Calculated results with some random noise added

Within approximate HSE06, a complex of a single Li atom replacing Ga and the Al_Ga substitutional defect at nearest-neighbour separation in wurtzite GaN is found to have a binding energy of the complex formed via Al_Ga(0) + Li_Ga(0) → Al_Ga–Li_Ga(0) of 0.07 eV.